Machine-learning estimates, not calculations

{"compound": "monoclinic HfO2", "space_group": "P21/c", "system": "La on Hf's site next to interstitial N", "method": "ML-estimated HSE06", "remark": "shallow levels aren't counted", "transition level above valence band (+1/0) [eV]": 2.13}